Surrogate-model predictions

ML-predicted r2SCAN+rVV10 gives a film of Nb<sub>2</sub>Se(001) (C2/m) on NiGe(011) (Pnma) a work of separation of 1.32 J/m².
ML-predicted r2SCAN+rVV10 gives a film of Mg(0001) (P6<sub>3</sub>/mmc) on HfIr<sub>3</sub>(110) (Pm-3m) a work of separation of 3.82 J/m².
ML-predicted r2SCAN+rVV10 gives a film of ScAl<sub>3</sub>(111) (Pm-3m) on Al<sub>4</sub>C<sub>3</sub>(0001) (R-3m) (remark: this method failed a lab check: work of separation) a work of separation of 1.17 J/m².
ML-predicted r2SCAN+rVV10 gives a film of SnSe(010) (Cmcm) on MgI<sub>2</sub>(0001) (P-3m1) a work of separation of 0.23 J/m².
ML-predicted r2SCAN+rVV10 gives a film of V<sub>2</sub>AlC(0001) (P6<sub>3</sub>/mmc) on Ba<sub>3</sub>As<sub>2</sub>O<sub>8</sub>(0001) (R-3m) (remark: this method failed a lab check: work of separation) a work of separation of 1.25 J/m².
ML-predicted r2SCAN+rVV10 predicts that a film of Ti<sub>2</sub>N(110) (P4<sub>2</sub>/mnm) on TlF<sub>3</sub>(010) (Pnma) (remark: this method failed a lab check: work of separation) has a work of separation of 7.58 J/m².
ML-predicted r2SCAN+rVV10 predicts that a film of Pd(111) (Fm-3m) on La<sub>2</sub>O<sub>2</sub>Se(01-11) (P-3m1) (remark: this method failed a lab check: work of separation) has a work of separation of 1.47 J/m².
ML-predicted r2SCAN+rVV10 gives a film of ZrSiS(001) (P4/nmm) on VN(100) (Fm-3m) a work of separation of 0.87 J/m².